Machine-learning estimates for possibly hypothetical materials (not calculations):

Calculations on the ZrC(100)/1L Bi₂Se₃ contact with ML-r²SCAN+rVV10 yield a work of adhesion W_adh for rigid separation of 0.57 J/m^2.
With ML-LDA, we obtain for Au₂Cu₁₇La₁₂Ni₆Ti₈ (P1̄, no. 2) a bulk modulus B of 92 GPa.
With ML-r²SCAN, we obtain for glassy Fe₂₈Zr₃₂Co₄₀ (remark: a learned potential made the glass; the modulus is about 15% above a fully relaxed glass's) a Young modulus of 114 GPa.
Calculations on Al₂CuISe₃ (Cm, no. 8) with ML-r²SCAN+rVV10 yield an electron band mass of 0.257 mₑ.